We used a machine-learned model to estimate what the named method would give for every value below; these are not calculations or measurements. Some random noise has been added.

Result for a Nb–vacancy defect pair (Nb_Al–Vac_As) in B3 AlAs, surrogate DFT-HSE06 level, binding energy of the complex (positive = bound) for neutral pair from neutral constituents: 1.9 eV.
We report the surrogate DFT-HSE06 association energy (neutral pair from neutral constituents, energy released on pairing) for a Re-on-In substitution adjacent to an interstitial Ag atom in InP as about 0.55 eV.
In surrogate DFT-r2SCAN, the segregation energy per atom (most stable interface position minus a position inside the semiconductor) associated with the carbon-on-Ge substitution at the buried interface of Ir-covered Ge (001) (remark: an idealized interface) is -0.29 eV.
Surrogate DFT-r2SCAN work of separation after relaxation for Ir (001) on RuB<sub>2</sub> (110) with oxygen at an areal density of 13.7 nm^-2 trapped beneath the film (remark: not checked against measurements): 0.5 J m-2.
With exchange and correlation described by surrogate r2SCAN+rVV10, the relaxed separation energy per unit area for YB<sub>6</sub> (111) covered first with 12.7 sulfur atoms per square nanometre and then with Al (111) (remark: this method has passed no lab check, and failed one on pairs that react) is 1.4 J m-2.
Next is Cr (110) in contact with KCl (110) across an interface containing 4.5 atoms of carbon per square nanometre (remark: not checked against measurements), where surrogate DFT-r2SCAN puts the work of separation (relaxed, with the impurity staying on whichever surface gives the lower energy) at 0.05 J m-2.
The surrogate DFT-HSE06 prediction for the pairing energy (neutral pair from neutral constituents, positive means attraction) of the Co-Pd pair (Co<sub>Si</sub>–Pd<sub>Ge</sub>) in zincblende SiGe (atomically ordered alloy) is 0.5 eV.
The work of separation (relaxed separated slabs minus the joined interface, per unit area, with the impurity on its preferred side) for Sb (0001) bonded to La<sub>2</sub>O<sub>3</sub> (0001) with hydrogen impurities at 5.8e14 cm⁻² in between (remark: this method failed a lab check: a work of adhesion's change between two substrates), according to surrogate r2SCAN+rVV10, is about 0.44 J m-2.
If you need the complex binding energy (neutral pair from neutral constituents, positive = bound) for a Pt interstitial defect neighboring a N interstitial defect in diamond cubic silicon (#227), surrogate DFT-HSE06 gives 1.85 eV.
The binding energy of the complex (neutral defects, positive if bound) for the (Hf_i + Te_O) complex in rutile SnO2, according to surrogate DFT-HSE06, is 0.5 eV.
The surrogate DFT-r2SCAN functional places the separation energy per unit area (after relaxation, impurity kept on the side that minimizes the energy) for the Ru (0001)/MgO (001) stack with sulfur at 3/4 monolayer coverage between the layers (remark: not checked against measurements) at 0.2 J m-2.
The entry for B<sub>i</sub>-Cu<sub>i</sub> in cubic cadmium telluride records the surrogate DFT-HSE06 pairing energy (neutral defects, positive means attraction) as about 1.5 eV.
Surrogate r2SCAN+rVV10 puts the relaxed film-substrate work of separation for the K (110)/TiC (110) interface after the addition of sulfur at an areal density of 7.6 nm^-2 (remark: this method has passed no lab check, and failed one on pairs that react) at about 1.58 J m-2.
